Properties predicted by machine learning for materials that may not exist (not first-principles results):

ML-r2SCAN+rVV10 with HSE06 band edges gives P41212 Ti5Si4(001) on P42/mnm ZnF2(100), fit 4 (remark: this method failed a lab check) a Schottky barrier height for holes of 5.09 eV.
ML-r2SCAN+rVV10 with HSE06 band edges predicts that LaMg3 (111) (Fm-3m) deposited on Al2O3 (0001) (R-3c) (remark: this method failed a lab check) has a Schottky barrier height for holes of 5.09 eV.
ML-r2SCAN+rVV10 with HSE06 band edges predicts that MoSi2 (001) (I4/mmm) deposited on BP (110) (F-43m) (remark: this method failed a lab check) has a Schottky barrier height for holes of 0.67 eV.
ML-r2SCAN+rVV10 with HSE06 band edges gives Pd3Sn (111) (Pm-3m) deposited on As2S3 (010) (P2_1/c) (remark: this method failed a lab check) a Schottky barrier height for holes of 1.45 eV.